Machine-learning estimates, not calculations

β-Ga2O3 [C2/m], first-neighbour pair formed by Ag occupying one Ga site and Mo occupying one Ga site
functional: ML-predicted HSE06
remark: shallow levels aren't counted
location of ε(+2/+1) above the valence band edge: 0.87 eV

wurtzite AlN, Hf on Al's site next to interstitial Be
functional: ML-predicted HSE06
remark: shallow levels aren't counted
+3/+1 level, VBM-referenced: 2.93 eV

o-HfO2 [Pca21], Sn on Hf's site next to Zr on Hf's site
functional: ML-predicted HSE06
remark: shallow levels aren't counted
0/-2 charge-state transition energy above the VBM: 4.64 eV

α-Al2O3, Mo at a site normally held by Al next to a single Mo atom replacing Al
functional: ML-estimated HSE06
remark: shallow levels aren't counted
transition level above valence band (-1/-2): 6.51 eV

rutile SnO2, Sb occupying one Sn site adjacent to the Fe-on-Sn substitution
functional: ML-predicted HSE06
remark: shallow levels aren't counted
thermodynamic charge transition level (+2/+1) from the valence band: 0.59 eV

Si2N2O [Cmc21], Mg_Si-P_N complex
functional: surrogate HSE06
remark: shallow levels aren't counted
energy of the 0/-1 transition above the valence band top: 2.36 eV

monoclinic ZrO2 [P21/c], Cu on Zr's site next to a vacancy of O
functional: surrogate HSE06
remark: shallow levels aren't counted
energy of the 0/-1 transition above the valence band top: 2.52 eV

4H-SiC, first-neighbour pair formed by Ti at a site normally held by Si and substitutional Sn on the Si site
functional: ML-HSE06
remark: shallow levels aren't counted
thermodynamic 0/-1 level above the valence band: 3.02 eV

zircon-type HfSiO4, Mn on Hf's site next to interstitial Be
functional: surrogate HSE06
remark: shallow levels aren't counted
energy of the +1/0 transition above the valence band top: 2.61 eV

wurtzite GaN, 1NN complex of substitutional Mn on the Ga site with Cu substituting for Ga
functional: ML-HSE06
remark: shallow levels aren't counted
ε(-1/-2) above the valence band maximum: 1.92 eV

diamond cubic Si [Fd-3m], Te on the Si sublattice immediately neighbouring Pd on the Si sublattice
functional: ML-HSE06
remark: shallow levels aren't counted
+1/0 level relative to the VBM: 0.69 eV

2H-MoS2, Mn on Mo's site next to Si on S's site
functional: ML-HSE06
remark: shallow levels aren't counted
ε(+1/0) − E_V: 0.27 eV

rhombohedral LaAlO3, substitutional strontium on the lanthanum sublattice beside substitutional manganese on the aluminum sublattice
functional: surrogate HSE06
remark: shallow levels aren't counted
transition level for 0/-1 relative to the VBM: 1.92 eV

InGaZnO4 [P2/m], Be_Ga substitution paired with a Ta atom occupying an In site, an ordered alloy
functional: estimated HSE06
remark: shallow levels aren't counted
ε(+2/+1) above the valence band maximum: 0.18 eV

β-Si3N4, complex of Re in place of one Si atom and Zr at a Si site
functional: ML-estimated HSE06
remark: shallow levels aren't counted
+2/+1 charge-state transition energy above the VBM: 0.92 eV

cubic Y2O3 [Ia-3], nearest-neighbour pair of the Ni_i defect and substitutional Cu on the Y site
functional: ML-predicted HSE06
remark: shallow levels aren't counted
transition level above valence band (+2/+1): 1.17 eV

zinc-blende GaAs, Be at a site normally held by Ga in the first coordination shell of Nb on the Ga sublattice
functional: ML-predicted HSE06
remark: shallow levels aren't counted
0/-1 thermodynamic level (from VBM): 0.98 eV

HfZrO4 [Pc], complex of cadmium at a hafnium site and zirconium at an oxygen site, an ordered alloy
functional: ML-HSE06
remark: shallow levels aren't counted
(+5/+4) level measured from the valence band maximum: 0.32 eV

anatase TiO2 [I41/amd], P_Ti-V_O pair
functional: ML-HSE06
remark: shallow levels aren't counted
(+3/+1) level measured from the valence band maximum: 3.36 eV

α-quartz SiO2, complex of N at an O site and interstitial Cu
functional: ML-predicted HSE06
remark: shallow levels aren't counted
E(+2/+1) − E_VBM: 0.73 eV

bixbyite In2O3, N on O's site next to Te on O's site
functional: estimated HSE06
remark: shallow levels aren't counted
ε(+1/-1) above the valence band maximum: 2.2 eV

wurtzite BeO, Y on Be's site next to interstitial Co
functional: ML-predicted HSE06
remark: shallow levels aren't counted
thermodynamic charge transition level (+3/+2) from the valence band: 3 eV

zinc-blende ZnS [F-43m], nearest-neighbour pair of an extra Ni atom between lattice sites and one Li atom in an interstitial position
functional: ML-HSE06
remark: shallow levels aren't counted
+2/+1 level relative to the VBM: 0.91 eV

zinc-blende GaSb, Cl on Sb's site next to interstitial Co
functional: surrogate HSE06
remark: shallow levels aren't counted
ε(+3/+2) referenced to the valence band edge: 0.05 eV